{"formula": "monoclinic K2NbI4Cl2", "sg": "C2/m, no. 12", "xc": "ML-r²SCAN+rVV10", "hole mass [m_e]": 7.5}
{"formula": "Lu2Ti2O7/1L-WSe2 heterojunction", "xc": "ML-r²SCAN with hybrid band edges", "remark": "a learned potential made the glass; this method failed a lab check", "electron barrier [eV]": 1.03}
{"formula": "rhombohedral Bi2ZnZrO6", "sg": "R3, no. 146", "case": "iron atom occupying a zirconium lattice site", "xc": "ML-r²SCAN with HSE06 band edges", "remark": "further charges may be stable", "transition level above valence band (+1/0) [eV]": 1.19}
{"formula": "CaSc/ZrO2", "xc": "ML-r²SCAN", "remark": "a learned potential made the glass", "unrelaxed work of separation [J/m²]": 4.05}
{"formula": "hexagonal Pt", "sg": "P6/mmm, no. 191", "case": "Ba as a dilute alloying solute", "xc": "ML-r²SCAN", "heat of solution from its element [eV]": 0.65}
{"formula": "triclinic Rb4Na2PdGe2S8", "sg": "P-1, no. 2", "case": "sodium vacancy", "xc": "ML-DD-RSH-CAM", "remark": "further charges may be stable", "transition level above valence band (0/-1) [eV]": 1.41}
{"formula": "monoclinic Cd2OsCl6", "sg": "C2/m, no. 12", "case": "(0 0 1) slab", "xc": "ML-r²SCAN", "ionization potential [eV]": 5.62}
{"formula": "monoclinic Y9Bi6B5O30", "sg": "C2/m, no. 12", "case": "strontium atom occupying an yttrium lattice site", "xc": "ML-DD-RSH-CAM", "remark": "further charges may be stable", "transition level above valence band (0/-1) [eV]": 1.05}
{"formula": "tetragonal La5PSe4", "sg": "I4/mmm, no. 139", "xc": "ML-r²SCAN+rVV10", "shear modulus [GPa]": 38.5}
{"formula": "monoclinic Ga2SeO", "sg": "C2/c, no. 15", "case": "(0 0 1) slab", "xc": "ML-r²SCAN", "ionization potential [eV]": 5.53}
{"formula": "orthorhombic LiSi2As3", "sg": "Cmc21, no. 36", "xc": "ML-r²SCAN, without spin-orbit coupling, averaged at 300 K", "mean hole mass [mₑ]": 0.53}
{"formula": "amorphous La0.7Ti0.3O1N0.43 on 4H-SiC", "xc": "ML-r²SCAN with hybrid band edges", "remark": "a learned potential made the glass; this method failed a lab check", "electron barrier [eV]": -0.07}